All values below are estimates from a machine-learned model of what the named method would give, not calculations or measurements. Some random noise has been added.

Applied to interstitial Al next to interstitial Mn in zinc-blende SiGe (F-43m, an ordered alloy), ML-estimated DFT-HSE06 gives the pair binding energy for neutral defects (positive means attraction) as 0.9 eV.
The entry for the scandium interstitial at the interface that silicon(100) forms with zirconium monogermanide (FeB type) (remark: an idealized interface) records the ML-estimated DFT-r2SCAN best-site segregation energy (interface minus semiconductor interior) as -3.69 eV.
The E_bind for neutral defects (isolated defects minus complex) for Cr on Ge's site next to interstitial Al in zinc-blende SiGe (F-43m, an ordered alloy), according to ML-estimated DFT-HSE06, is 3.0 eV.
Estimated association energy for neutral pair from neutral constituents (positive means attraction) for a vacancy of Sn next to Cl on O's site in alpha-SnO (P4/nmm) (ML-estimated DFT-HSE06): 2.17 eV.
The entry for the vacancy–chromium complex (V_Si–Cr_Si) in zincblende GeSi (No. 216, an ordered alloy) records the ML-estimated DFT-HSE06 binding energy (positive if they attract) (between neutral defects) as 0.59 eV.
The short answer is that the ML-estimated DFT-HSE06 binding energy for neutral pair from neutral constituents (energy cost of separating the pair) for a Pt–vacancy defect pair (Pt<sub>Mo</sub>–v<sub>S</sub>) in molybdenite (MoS<sub>2</sub>) (P6<sub>3</sub>/mmc) is 1.9 eV.
Here the E_bind for neutral defects (positive if bound) for a defect pair of Au at the Zn position and interstitial Cl in zinc telluride (No. 216) is given by ML-estimated DFT-HSE06 as 0.9 eV.
ML-estimated DFT-r2SCAN | palladium at an interstitial site at the interface of osmium on germanium(100) (remark: an idealized interface) | segregation energy per dopant atom | -1.8 eV
System: a film of cadmium(0001) on rhenium diboride-structured rhenium diboride (101̄0) with a sheet density of 8.3e14 sulfur atoms per cm² at the interface (remark: this method has passed no lab check, and failed one on pairs that react); functional: ML-estimated r2SCAN+rVV10; interfacial work of separation: 0.7 J/m2.
For a system consisting of an interstitial ruthenium atom placed at the dizirconium silicide-on-silicon(111) interface (remark: an idealized interface), the ML-estimated DFT-r2SCAN dopant segregation energy (best interface site relative to the semiconductor interior, negative if the interface is preferred) is about -2.1 eV.
The short answer is that the ML-estimated DFT-HSE06 stepwise interstitial binding energy for silicon-I containing interstitial carbon attached to a monovacancy with three Bi substituted in its first shell (remark: all defects neutral) is 1.47 eV.
Q: What is the ML-estimated DFT-r2SCAN interfacial work of separation for a film of rhodium(001) on orthorhombic perovskite-structured lanthanum scandate (100) with 1.3e15 titanium atoms per square centimetre at the interface (remark: not checked against measurements)? A: about 1.96 J/m2.
With exchange and correlation described by ML-estimated r2SCAN+rVV10, the impurity-modified work of separation for rock salt-structured hafnium carbide (110) coated with aluminum(111), with sulfur at 3.8 atoms per nm² at the boundary (remark: this method has passed no lab check, and failed one on pairs that react) is about 2.3 J/m2.
